A fitted model's guesses for possibly hypothetical materials (not first-principles results):

Within ML-r2SCAN meta-GGA, Cs2KYF6 (Fm-3m) is found to have an E_f of -3.6 eV atom⁻¹.

Li2B3ON3 (Pm, monoclinic) was studied in ML-r2SCAN meta-GGA, where its estimated band gap Eg equals 3.7 eV.

Within ML-r2SCAN meta-GGA, Ba2Y8Fe13 (C2/m, monoclinic) is found to have a resistivity ρ at 300 K of 134 μΩ·cm.

GeWO4 (P2/c) was studied in ML-r2SCAN+U (remark: without LO-TO splitting), where its highest phonon wavenumber at q = 0 (without LO–TO splitting) equals 885 cm⁻¹.